Estimates, from a fitted model

Columns: ML-estimated formation enthalpy [eV/at.]; ML-estimated volume per atom [Å³]
CaU2TeO9 is -2.9 14.84
CsU2S6 is -1.5 26.0
Ag2O7U2 (P21/c) is -2.4 14.59
Th0.01Nd5Er2.99O12 (Ia-3d) is -3.8 15.86
Cs2Al6TlPu is -0.23 27.1
ThCo3 is -0.20 15.36
U4O9 is -3.7 13.78
AmBr3 is -2.0 29.6
InPo is -0.27 32.5
K2USe4 is -1.4 31.3
PuS2 is -1.9 20.7
Rb6Eu4U6O27 is -3.2 16.47
PuRh5 is -0.28 16.27
U3Mn7Sb4O26 is -2.3 12.39
URb2S4 is -1.6 30.0
NaAcF4 is -4.0 15.11